Crystal, Functional, Interface energy per unit area [J m⁻²]
AgZn on InAlAs2(110), ML-r²SCAN, 0.68
ScNi deposited on 6H-SiC (000-1), ML-r²SCAN, 1.08
MoIr deposited on BAs (001), ML-r²SCAN, 1.45
Pd3Sn deposited on H-terminated diamond (110), ML-r²SCAN, 0.25
NbCrN on 4H-SiC(0001), ML-r²SCAN, 0.43
NiB deposited on c-BN (110), ML-r²SCAN, 3.70
Sc5Si3 deposited on InAlAs2 (110), ML-r²SCAN, -0.28
V3Si deposited on O-terminated diamond (110), ML-r²SCAN, -3.21
Yb3Si5 deposited on ZnTe (001), ML-r²SCAN, 0.10
TaPd2 deposited on AlGaN2 (0001), ML-r²SCAN, 1.60
PtIn2 deposited on CdS (0001), ML-r²SCAN, 0.65
Pd2Si deposited on InGaP2 (001), ML-r²SCAN, 0.91